Machine-learning estimates, not calculations

[ML-estimated HSE] m-HfO2, As_Hf–Li_Hf center: binding energy for As_Hf• + Li_Hf′′′ -> (As_Hf-Li_Hf)′′ (energy cost of separating the pair) = 1.21 eV
[ML-HSE] alpha-SnO in P4/nmm, No. 129, Y_Sn–Co_i center: binding energy for Y_Sn• + Co_i•• -> (Y_Sn-Co_i)••• (energy cost of separating the pair) = -0.44 eV
[surrogate HSE] CuAu-type GaInAs2, Al_Ga–B_In center, alloy in an ordered configuration: binding energy for Al_Ga× + B_In× -> (Al_Ga-B_In)× (energy cost of separating the pair) = 0.01 eV
[ML-predicted HSE] diamond cubic Si, Ge_Si–Cl_i center (remark: shallow levels aren't counted): donor level (+/0) below E_c = 0.07 eV
[ML-estimated HSE] wurtzite GaN, Si_N–Sn_Ga center: binding energy for neutral defects (energy cost of separating the pair) = 2.61 eV
[ML-estimated HSE] CdTe in F-43m, Se migration by the interstitial mechanism, zinc-blende, charge +1: migration barrier = 0.68 eV
[surrogate HSE] rhombohedral perovskite AlLaO3, Ga_Al–Zn_Al center: binding energy for E_F at the CBM (energy cost of separating the pair) = 0.03 eV
[ML-estimated HSE] rutile GeO2, Sr_Ge–Cu_i center: binding energy for Sr_Ge× + Cu_i•• -> (Sr_Ge-Cu_i)•• (energy cost of separating the pair) = 0.9 eV
[ML-predicted HSE] β-Ga2O3 in C2/m, interstitial Ni next to interstitial Ni: binding energy for Ni_i× + Ni_i× -> (Ni_i-Ni_i)× (energy cost of separating the pair) = 0.36 eV
[ML-predicted HSE] wurtzite AlN in P63mc, Zn on Al's site next to interstitial vanadium (V, which isn't a vacancy): binding energy for E_F at the VBM (energy cost of separating the pair) = 1.24 eV
[ML-predicted HSE] hexagonal La2O3 in P-3m1, Be on La's site next to interstitial N: binding energy for Be_La• + N_i••• -> (Be_La-N_i)•••• (energy cost of separating the pair) = 2.37 eV
[ML-HSE] α-Al2O3, Be_Al–Ca_Al center (remark: shallow levels aren't counted): double donor level (2+/+) above E_v = 0.28 eV